Machine-learning estimates, not calculations

| Crystal | Theory | Work of separation [J/m²] |
|---|---|---|
| Cmcm ZrTe5(010) on I4/mcm Hf2Si(101) | ML-estimated r2SCAN+rVV10 | 1.38 |